Q: What does ML-HSE06 give for monoclinic calcium cobalt neptunium oxide (CaCoNpO₅) (space group No. 15)?
A: The predicted E$_{g}$ is 2.59 eV.

Task: estimate the ML-HSE06 result for RbCuMnS$_{2}$ (space group I$\bar{4}$m2).
Answer: predicted E$_{g}$ 2.94 eV

Q: What does ML-GW (G0W0 from r2SCAN) give for K$_{2}$MgHfS$_{4}$ (space group P2/m)?
A: The predicted E$_{g}$ is 2.94 eV.

Q: What does ML-HSE06 give for AgRuO(PO$_{4}$) (space group Pnna)?
A: The predicted E$_{g}$ is 1.90 eV.

Task: estimate the ML-HSE06 result for TlTcS$_{2}$Cl (space group P2$_{1}$).
Answer: predicted E$_{g}$ 1.92 eV

Q: What does ML-HSE06 give for Ca2Bi2S5 (space group P-1)?
A: The predicted E$_{g}$ is 2.26 eV.

Q: What does ML-HSE06 give for RbLuMg6Se4S4 (space group P-3m1)?
A: The predicted E$_{g}$ is 3.10 eV.

Task: estimate the ML-HSEsol result for Cs$_{16}$CaHg$_{7}$I$_{8}$Br$_{24}$ (space group Cm).
Answer: predicted E$_{g}$ 3.42 eV

Q: What does ML-HSE06 give for Tl$_{5}$I$_{5}$Br (space group C2/m)?
A: The predicted E$_{g}$ is 0.00 eV.

Q: What does ML-evGW0 give for VIn31P32 (space group P-43m)?
A: The predicted E$_{g}$ is 1.27 eV.

Q: What does ML-HSE06 give for RbTlVS$_{3}$ (space group C2)?
A: The predicted E$_{g}$ is 1.96 eV.

Task: estimate the ML-HSE06 result for Ca$_{2}$MgS$_{3}$ (space group Immm).
Answer: predicted E$_{g}$ 3.66 eV

Task: estimate the ML-HSE06 result for K$_{3}$GdHf$_{2}$O$_{4}$Sb$_{2}$ (space group C2/m).
Answer: predicted E$_{g}$ 1.06 eV

Task: estimate the ML-HSE06 result for V2Fe2CoNiO10 (space group Pnma).
Answer: predicted E$_{g}$ 2.74 eV

Q: What does ML-HSE06 give for Ti2H7N4O5PZn (space group P21/c)?
A: The predicted E$_{g}$ is 4.12 eV.

Q: What does ML-HSE06 give for CaMg$_{6}$GaSn (space group I4/mmm)?
A: The predicted E$_{g}$ is 0.00 eV.